Estimates, from a fitted model

For each compound: ML-estimated volume modulus [GPa]; ML-estimated Young's modulus E [GPa]; ML-estimated melting temperature T_m [K]; ML-estimated volume per atom [Å³ per atom]
S$_{0.85}$O$_{0.15}$: 9, 16.4, 358, 24.0
Sc2MnSiNi2: 130, 172, 1532, 14.89
Cu$_{3}$In$_{4}$YO$_{12}$: 170, 179, 1581, 11.20
ErCd12: 57, 73, 792, 21.8
HoSiTe$_{3}$: 28, 38.5, 1303, 31.7
Mg$_{3}$Al$_{2}$Pt$_{3}$O$_{12}$: 170, 204, 1837, 10.47
WC$_{4}$O$_{4}$: 24, 34.4, 877, 16.15
FeNa$_{3}$C$_{6}$N$_{6}$: 23, 27.0, 610, 15.88